Machine-learning estimates for possibly hypothetical materials (not calculations):

monolayer GaS on ZrSiTe / ML-r²SCAN+rVV10 with HSE06 band edges (remark: this method failed a lab check) / Schottky barrier to the conduction band: 1.33 eV
Y4ThN5 [I4/mmm] / ML-DFT (r2SCAN) / plasma frequency: 3.85 eV
PdCrTe4 [P2/m] / ML-r²SCAN+rVV10 / modulus of rigidity: 18.5 GPa
NdNiV2 [Cmmm] / ML-DFT (r2SCAN) / plasma frequency: 2.92 eV